Properties predicted by machine learning for materials that may not exist.

When O20 Sb12 Ti1 (I23) is calculated with ML-r2SCANh, the high-frequency dielectric constant is 5.23.

We ran ML-HSE06 + SOC on In0.1875Al0.8125N/Al0.3125Ga0.6875N on Al0.6875Ga0.3125N(0001) (remark: this method failed a lab check) and found that its electron barrier from In0.1875Al0.8125N into Al0.3125Ga0.6875N is 0.11 eV.

We ran ML-r2SCAN on Al1 Au1 Nb1 (P-6m2) and found that its estimated band gap is 0.00 eV.

We ran ML-r2SCAN with HSE06 band edges on the N_O defect in Co1 Nb1 O4 (C2/m) (remark: further charges may be stable) and found that its acceptor level (0/-1) above E_v is 2.13 eV.

When NiSi2/Ga2AsP(110) is calculated with ML-r2SCAN, the interfacial energy σ is 0.93 J m-2.

When monolayer α-In2Se3 (tetrahedral In down) on Ir(100) is calculated with ML-r2SCAN+rVV10, the unrelaxed interfacial cleavage energy is 2.89 J m-2.

We ran ML-r2SCAN+rVV10 on a cubic LuMg(111)/tetragonal SrTiN2(001) stack, lattice match 2 (remark: this method failed a lab check) and found that its ideal work of separation (W_sep) is 1.64 J m-2.

When NbCoB (P21/m) is calculated with ML-r2SCAN, the orientation-averaged linear expansion coefficient α(300 K) is 6.4 ppm/°C.